crystal, symmetry, case, method, work function Φ [eV]
Ga3Ni2Pt5Sc, I4/mmm, (001)-oriented surface, ML-r2SCAN, 4.29
Co4Tl3, C2/c, (33-1)-oriented surface, ML-RPBE, 3.72
Ge2OsB2, P4/mnc, (101) surface, ML-r2SCAN, 4.78
Al2CrCu, P4/mmm, (101)-oriented surface, ML-r2SCAN, 4.28